Estimates, from a fitted model

For each compound: ML-estimated refractive index; ML-estimated formation enthalpy [eV/atom]; ML-estimated shear modulus [GPa]; ML-estimated bandgap [eV]
ZnPb2F6 is 1.74 -2.42 26.6 5.2
CsMgF3 is 1.45 -3.56 26.6 10.5
KLaP4O12 is 1.60 -2.80 28.4 7.8
Ga9Bi5O21 is 2.13 -1.85 54 2.7
Ti0.0295Pb0.5595Cd0.292Sr0.119F2 is 1.71 -2.63 23.3 5.3
Ba0.14Sr0.86LiF3 is 1.47 -3.82 43.3 10.7
Pr3Co5O12 (Ia-3d) is 2.37 -2.27 77 1.3
PdC2N2 is 1.92 0.34 9.5 3.4
Pr2Br3N is 2.16 -2.15 19.4 3.2
Y4Ge2S3O7 is 2.16 -2.87 54 3.3
CsMnH4Br3O2 is 1.68 -1.30 7.7 4.9
Cs3Ga4Br3O15 is 1.66 -1.16 14.8 4.6
Mg4As2O9 is 1.67 -2.48 61 5.7
Cs2Zn2S3O12 is 1.57 -1.85 16.5 6.4
K2SiTe3 is 2.35 -0.79 7.2 1.8
GaClO is 1.80 -1.89 21.2 5.1
Rb2OsCl6 is 1.80 -1.45 7.1 1.8
Rb4CdBi2Cl12 is 1.79 -1.62 9.0 3.1
Mg0.6Ca0.4Mn2O4 is 2.17 -2.40 74 2.0
Zn2SnPbN4 is 2.79 0.04 63 0.9
O2VS2 is 2.24 -1.32 17.5 1.4
LiNdSe2 is 2.59 -1.89 25.4 2.4
monoclinic CaBr2O6 (P21/c, no. 14) is 1.70 -0.77 17.3 5.4
Ta2Cs2P7HO24 is 1.66 -2.55 24.8 4.8